KAg2TaSe4 in P63, (10-10) surface; ML-r2SCAN+rVV10; valence band maximum below the vacuum level 4.95 eV
Sr$_2$Y$_2$Cu$_2$O$_7$ in Ima2, #46, Ca replacing Y ($\mathrm{Ca_{Y}}$); ML-r2SCAN with HSE06 band edges (remark: further charges may be stable); acceptor ionization energy (0/−1) 0.37 eV
zinc(0001)/lanthanum indate (001); ML-r2SCAN+rVV10 (remark: this method failed a lab check); work of separation W$_{sep}$ 0.95 J/m²
(110)-oriented RbCuO surface in I4/mmm, #139; ML-r²SCAN; E$_{surf}$ 0.27 J/m²
RbAl3SnP4 in R3m, temperature: 300; ML-r2SCAN+rVV10; isotopically pure average lattice thermal conductivity at 300 K (r2SCAN, BTE) 10.9 W/m-K
PbSiTe$_4$ in C2/c, #15; ML-r2SCAN+rVV10; ΔH$_f$ -0.12 eV atom⁻¹
Na2MnGeS4 in I-4; ML-r²SCAN; ΔH$_f$ -1.02 eV atom⁻¹
CaCdF$_5$ in C2/c, #15; ML-r²SCAN; predicted band gap E$_g$ 0.04 eV
CaSc$_2$S$_4$ in P3m1, #156, S vacancy defect ($\mathrm{v_{S}}$); ML-HSE (remark: further charges may be stable); acceptor ionization energy (0/−1) 2.43 eV
monolayer tungsten diselenide channel with an a-Ti$_{0.6}$Al$_{0.4}$O$_{1.31}$N$_{0.33}$ dielectric; ML-r2SCAN with hybrid band edges (remark: a learned potential made the glass; this method failed a lab check); conduction band discontinuity ΔE$_c$ (positive if higher in Ti$_{0.6}$Al$_{0.4}$O$_{1.31}$N$_{0.33}$) -0.02 eV
FeIr(BO$_3$)$_2$ in R$\bar{3}$, #148; ML-r2SCAN+U; ΔH$_f$ -1.94 eV atom⁻¹
glassy Nb$_7$Si$_{40}$Se$_{53}$ (at.%); ML-r2SCAN with HSE06's shift (remark: a learned potential made the glass; this method failed a lab check); predicted Tauc gap 1.87 eV
Dy$_2$ZnS$_4$ in Pnma, #62; ML-r²SCAN; hole eff. mass 0.90 m_e
(0001)-oriented Nb$_3$Ru$_4$Ga surface in R$\bar{3}$m, #166; ML-r²SCAN; E$_{surf}$ 2.09 J/m²
P-62m Pd2Si(10-10) on R-3c Ga2O3(01-12); ML-r2SCAN+rVV10 with HSE06 band edges (remark: this method failed a lab check); n-type Schottky barrier 0.97 eV
dysprosium on a zinc oxide (10$\bar{1}$0) substrate; ML-r²SCAN; interfacial energy γ -7.10 J/m²
Tl$_3$InRuF$_{10}$ in Pna2$_1$, #33; ML-r2SCAN and HSE06; optical dielectric constant 2.85
NbNiIrGa in P$\bar{4}$3m, #215; ML-r²SCAN; bulk elastic modulus 224 GPa
InAl3P4 in P-43m, interstitial Al; ML-HSE (remark: further charges may be stable); ε(+1/0) − E$_v$ 2.34 eV
glassy (TiO$_2$)$_{0.649}$(SrO)$_{0.32}$(Y$_2$O$_3$)$_{0.031}$; ML-r2SCAN with HSE06's shift (remark: a learned potential made the glass; this method failed a lab check); predicted Tauc gap 4.42 eV
(210)-oriented S$_5$W$_2$Mo$_2$B$_2$ surface in Fmm2, #42; ML-r²SCAN; workfunction 4.72 eV
Sr$_{0.5}$Pb$_{0.5}$Sn$_{0.75}$Ti$_{0.25}$O$_3$/lanthanum gallate heterojunction, strained to KNb$_{0.75}$Sb$_{0.25}$O$_3$ (001); an ML model of a dielectric-dependent hybrid + spin-orbit coupling (remark: this method failed a lab check); valence band discontinuity ΔE$_v$ (positive if higher in Sr$_{0.5}$Pb$_{0.5}$Sn$_{0.75}$Ti$_{0.25}$O$_3$) 0.68 eV
glassy As$_{36}$Te$_{38}$S$_{26}$ (at.%); ML-r2SCAN+rVV10 (remark: a learned potential made the glass); density 4.59 g/cm3
TaV2 on AlN(10-10); ML-r2SCAN with HSE06 band edges (remark: this method failed a lab check); n-type Schottky barrier 2.47 eV
Ag$_3$MgCl$_8$ in C2/m, #12; ML-r2SCAN+rVV10; predicted band gap E$_g$ 0.14 eV
CaY$_2$BeO$_5$ in P2$_1$/c, #14, at 300 K; ML-r²SCAN; isotopically pure lattice thermal conductivity 3.02 W/m-K
glassy Ge$_{29}$As$_{17}$Te$_{54}$ (at.%); ML-r2SCAN with HSE06's shift (remark: a learned potential made the glass; this method failed a lab check); predicted Tauc gap 0.58 eV
monolayer α-In2Se3 (octahedral In down) on Bi(0001); ML-r2SCAN+rVV10; unrelaxed W$_{sep}$ 0.35 J/m²
(0001)-oriented KCa$_4$Hg$_2$GaC$_{16}$ surface in P$\bar{3}$m1, #164; an ML model of the study of adsorption in HSE06 (starting from r2SCAN's structures); oxygen adsorption energy calculated with the HSE06 hybrid functional 1.77 eV
Mg$_3$ScN$_3$ in R$\bar{3}$m, #166; ML-r²SCAN; bulk elastic modulus 130 GPa
Ba5Ag2F12 in Cm, at 300 K; ML-r²SCAN; isotopically pure lattice thermal conductivity 1.09 W/m-K
glassy (SiO$_2$)$_{0.61}$(TiO$_2$)$_{0.39}$; an ML model of a learned potential; density 2.71 g/cm3